A machine-learned model estimated all of the following values to approximate the stated functional; they are not calculations or measurements. Some random noise has been added.

Evaluating the pairing energy (positive means attraction) for neutral pair from neutral constituents for the Ca_Ge–Co_Ge pair in germanium with estimated hybrid DFT (HSE06) gives about 1.61 eV.
For O at an interstitial site in the interfacial region of ScCu2Ga/Ge(001) (remark: an idealized interface), the segregation energy (energy change on moving the dopant from inside the semiconductor to its most stable interface site) expected from estimated DFT (r2SCAN) is -2.5 eV.
Property: work of separation (relaxed, with the impurity staying on whichever surface gives the lower energy); system: the Cu(001)-on-C-terminated WC(0001) interface carrying 2.9e14 atoms/cm² of Cl (remark: not checked against measurements); estimated DFT (r2SCAN) value: about 2.7 J/m².
In estimated DFT (r2SCAN), the minimum segregation energy (interface minus semiconductor interior, at the most favourable site) associated with In on the Si sublattice at the plane of contact between Cr and Si(001) (remark: an idealized interface) is -1.14 eV.
According to estimated hybrid DFT (HSE06), the binding energy of the complex (neutral pair from neutral constituents, positive = bound) for a Bi-for-O substitution neighboring a P-for-O substitution in Si$_2$N$_2$O (Cmc2$_1$) equals 0.5 eV.
Estimated hybrid DFT (HSE06) | a Na_i-Vac_Ti pair in antiferrodistortive strontium titanium trioxide | pairing energy (neutral pair from neutral constituents, energy released on pairing) | 6.44 eV
Property: interfacial dopant segregation energy; system: a single Cr interstitial placed at the TaMoN-on-Si(001) interface (remark: an idealized interface); estimated DFT (r2SCAN) value: about -2.8 eV.
With exchange and correlation described by estimated hybrid DFT (HSE06), the binding energy of the complex (neutral pair from neutral constituents, positive if bound) for the arsenic–tungsten complex (As_{Ge}–W_{i}) in diamond-cubic Ge is 0.61 eV.
When one C atom in place of a host Si atom located at the Si(111)/LaSe (relaxed from COD 1539378) boundary (remark: an idealized interface) is treated with estimated DFT (r2SCAN), the segregation energy (minimum dopant energy over interface sites minus its energy within the semiconductor) is about -0.26 eV.
For the association energy (isolated defects minus complex) for neutral defects of Ca on Ge's site next to interstitial Pt in zinc-blende SiGe (F-43m, an ordered alloy), estimated hybrid DFT (HSE06) yields about 2.68 eV.
The film-substrate work of separation (including relaxation, with the impurity remaining on the surface where it is more stable) for the Ta(110)/MgAl2O4(001) boundary decorated with 3.1e14 atoms/cm² of O (remark: not checked against measurements), according to estimated DFT (r2SCAN), is 0.7 J/m².
The estimated hybrid DFT (HSE06) number for the trapping energy (energy released when the neutral cluster binds one more neutral interstitial) of the Li_i defect bound to a vacancy with two As on neighbouring lattice sites in diamond-cubic Ge (Fd-3m) is 2.3 eV.
If you need the binding energy Eb (positive = bound) for neutral defects for an O–Sc defect pair (O_i–Sc_i) in GaInO4Zn (No. 10, modeled as an ordered alloy), estimated hybrid DFT (HSE06) gives 3.16 eV.
Our estimated DFT (r2SCAN) estimate of the segregation energy per dopant atom for the Mo interstitial placed at the SrSi-on-Si(110) interface (remark: an idealized interface) is about -1.7 eV.
For B on the Si sublattice where WSi2 (MoSi2 type) meets SiGe(110) (remark: an idealized interface), the best-site segregation energy at the estimated DFT (r2SCAN) level of theory is -0.6 eV.
The estimated DFT (r2SCAN) prediction for the segregation energy (negative when the best interface site is more stable than a site inside the semiconductor) of an interstitial F atom at an interface site in the amorphous Hf0.6Mg0.4O1.6/Si(001) stack (remark: an idealized interface; a learned potential made the glass) is about -1.63 eV.
Question: For a layer of AgMg(110) on a substrate of TiSi-terminated Ti5Si3(10-11) with B at a coverage of 2/3 ML sandwiched between them (remark: this method has passed no lab check, and failed one on pairs that react), what is the interfacial work of separation in estimated r2SCAN+rVV10? Answer: 2.14 J/m².
Our estimated hybrid DFT (HSE06) estimate of the binding energy of the complex (neutral defects, energy cost of separating the pair) for a barium-on-boron substitution next to a fluorine-on-nitrogen substitution in BN (boron nitride) (F4̄3m, no. 216) is about 5.9 eV.
